Estimates for ideal, clean interfaces

formula; theory; ideal work of separation [J m-2]
Mo2B(101) on Re(10-10); estimated r²SCAN+rVV10; 6
CaCl2(010) on LiNbO2(0001); estimated r²SCAN+rVV10; 0.3
Sn(110) on Y5Si3(10-10); estimated r²SCAN+rVV10; 2.3
F-43m NiMnSb(111) on I4/m Nb5Te4(100); estimated r²SCAN+rVV10; 1.2